Output of a DFT surrogate for possibly hypothetical materials (not first-principles results):

Within ML-r2SCAN+rVV10 with HSE06 band edges, Sb (0001)/SnO2-terminated BaSnO<sub>3</sub> (001) (cubic perovskite structure) is found to have an E<sub>c</sub> − E<sub>F</sub> at the interface of 0.13 eV.
CuPd(110) on C(110) (diamond structure) was studied in ML-r2SCAN+rVV10 with HSE06 band edges, where its E<sub>c</sub> − E<sub>F</sub> at the interface equals 4.09 eV.
Within ML-r2SCAN+rVV10 with HSE06 band edges, RuAl (110)/In<sub>2</sub>O<sub>3</sub> (110) (bixbyite structure) is found to have an E<sub>c</sub> − E<sub>F</sub> at the interface of -0.36 eV.
Ir(111) on BaF2(110) (fluorite structure) was studied in ML-r2SCAN+rVV10 with HSE06 band edges, where its E<sub>c</sub> − E<sub>F</sub> at the interface equals 4.55 eV.
Os (0001)/Nb<sub>2</sub>O<sub>5</sub> (111) (B-type pentoxide structure) was studied in ML-r2SCAN+rVV10 with HSE06 band edges, where its E<sub>c</sub> − E<sub>F</sub> at the interface equals 0.76 eV.
Within ML-r2SCAN+rVV10 with HSE06 band edges, Pb(111) on InTaO4(010) (wolframite structure) is found to have an E<sub>c</sub> − E<sub>F</sub> at the interface of 1.93 eV.
Co (0001)/V<sub>2</sub>O<sub>5</sub> (001) (shcherbinaite structure) was studied in ML-r2SCAN+rVV10 with HSE06 band edges, where its E<sub>c</sub> − E<sub>F</sub> at the interface equals 0.46 eV.
CuAu (101)/Si<sub>3</sub>N<sub>4</sub> (0001) (α-silicon nitride structure) was studied in ML-r2SCAN+rVV10 with HSE06 band edges, where its E<sub>c</sub> − E<sub>F</sub> at the interface equals 4.20 eV.
Cr (110)/Si<sub>3</sub>N<sub>4</sub> (0001) (β-silicon nitride structure) was studied in ML-r2SCAN+rVV10 with HSE06 band edges, where its E<sub>c</sub> − E<sub>F</sub> at the interface equals 3.53 eV.
Within ML-r2SCAN+rVV10 with HSE06 band edges, Nb (110)/GeO<sub>2</sub> (101) (rutile structure) is found to have an E<sub>c</sub> − E<sub>F</sub> at the interface of 0.37 eV.
Ba (110)/Li<sub>2</sub>SiO<sub>3</sub> (100) (lithium metasilicate structure) was studied in ML-r2SCAN+rVV10 with HSE06 band edges, where its E<sub>c</sub> − E<sub>F</sub> at the interface equals 1.20 eV.
Within ML-r2SCAN+rVV10 with HSE06 band edges, CuAu (101)/BeAl<sub>2</sub>O<sub>4</sub> (100) (olivine structure) is found to have an E<sub>c</sub> − E<sub>F</sub> at the interface of 5.48 eV.